Surrogate-model predictions

estimated HSE06 predicts that B in place of one La atom next to a Cl interstitial in A-type La2O3 has a neutral-state association energy of 1.12 eV.
estimated HSE06 gives Mo on Al's site next to Ti on Al's site in α-Al2O3 [R-3c] a pair binding energy (Mo_Al(+2) + Ti_Al(+1) → Mo_Al–Ti_Al(+3)) of -0.81 eV.
estimated HSE06 gives interstitial Li next to interstitial Li in silicon a E_B (neutral) of -0.03 eV.
estimated HSE06 predicts that the B_Si-Se_O pair in alpha-quartz SiO2 [P3221] has a binding energy (positive if they attract) (between neutral defects) of 2.38 eV.
estimated HSE06 predicts that a Li_Sc substitution next to an extra, interstitial sodium atom in bixbyite Sc2O3 has a defect-pair binding energy for Li_Sc(0) + Na_i(+1) → Li_Sc–Na_i(+1) of 0.74 eV.
surrogate HSE06 predicts that substitutional Si on the Ti site as a nearest neighbour of the N_O substitutional defect in rutile TiO2 has a binding energy of the pair in charge state +4 of 0.89 eV.
estimated HSE06 predicts that a nearest-neighbor pair of a fluorine atom at an interstitial site and a cobalt interstitial in monoclinic ZrO2 has a pair binding energy at total charge +3 of 0.29 eV.
ML-predicted HSE06 predicts that Br substituting for N as a nearest neighbour of the Cr interstitial in wurtzite AlN [P63mc] has a binding energy (positive if they attract) (Br_N(0) + Cr_i(0) → Br_N–Cr_i(0)) of 0.73 eV.
surrogate HSE06 predicts that one La atom in place of a host Sn atom in the first coordination shell of the H_i defect in rutile SnO2 [P42/mnm] has a charge-conserving binding energy for La_Sn(-1) + H_i(+1) → La_Sn–H_i(0) of 0.79 eV.
surrogate HSE06 predicts that a complex of germanium substituting for gallium and lanthanum replacing a gallium atom in wurtzite GaN [P63mc] has a neutral binding energy of 0.11 eV.
ML-predicted HSE06 predicts that a nearest-neighbor pair of an extra, interstitial Li atom and B replacing a C atom in diamond has a binding energy (positive if they attract) (B_C(-1) + Li_i(+1) → B_C–Li_i(0)) of 1.53 eV.
surrogate HSE06 predicts that a single H interstitial directly beside interstitial H in alpha-quartz GeO2 [P3121] has a complex binding energy with E_F at mid-gap of -0.67 eV.
ML-predicted HSE06 predicts that interstitial Cu next to interstitial O in monoclinic HfO2 has a pair binding energy at total charge +2 of 0.26 eV.
ML-predicted HSE06 gives a complex of a single O interstitial and the Mn interstitial at nearest-neighbour separation in hexagonal BN a binding energy for E_F pinned at mid-gap of 2.64 eV.
ML-HSE06 gives a single Sn atom replacing La immediately neighbouring I at a site normally held by O in rhombohedral LaAlO3 [R-3c] a binding energy of the complex formed via I_O(+1) + Sn_La(+1) → I_O–Sn_La(+2) of 0.54 eV.
ML-HSE06 gives Pt on C's site next to a vacancy of Si in beta-SiC a binding energy (positive if they attract) (Pt_C(+3) + v_Si(0) → Pt_C–v_Si(+3)) of 5.27 eV.
ML-predicted HSE06 gives N on the P sublattice immediately neighbouring Sn on the In sublattice in zinc-blende InP a binding energy (attraction positive) for N_P(0) + Sn_In(+1) → N_P–Sn_In(+1) of -0.08 eV.
estimated HSE06 predicts that Ge occupying one Sn site and one C atom in place of a host Sn atom side by side in tetragonal SnO has an energy gain upon C_Sn(+2) + Ge_Sn(0) → C_Sn–Ge_Sn(+2) of 0.23 eV.
surrogate HSE06 gives a nearest-neighbor pair of an extra, interstitial Fe atom and C at an O site in Cu2O [Pn-3m] a binding energy (positive if they attract) (C_O(-1) + Fe_i(+1) → C_O–Fe_i(0)) of 2.04 eV.
estimated HSE06 gives Cl at a site normally held by O in the first coordination shell of a single P atom replacing Mg in rock-salt MgO a binding energy at E_F = mid-gap of 0.24 eV.
ML-HSE06 predicts that the Be_In-Cu_i complex in bixbyite In2O3 has a binding energy (positive if they attract) (Fermi level at the conduction band's bottom) of 1.3 eV.
ML-HSE06 predicts that a complex of the O vacancy and one Si atom in place of a host Zn atom at nearest-neighbour separation in InGaZnO4 [P2/m] (an ordered alloy) has a complex binding energy for total charge +4 of -1.07 eV.
estimated HSE06 predicts that a nearest-neighbor pair of a N_i interstitial and a Ga_Ge substitution in germanium has a binding energy at E_F = mid-gap of 0.65 eV.
ML-predicted HSE06 gives the first-neighbour pair formed by one Hf atom in place of a host Zn atom and Mg at a site normally held by Zn in wurtzite ZnO a binding energy for Hf_Zn(+2) + Mg_Zn(0) → Hf_Zn–Mg_Zn(+2) of 0.02 eV.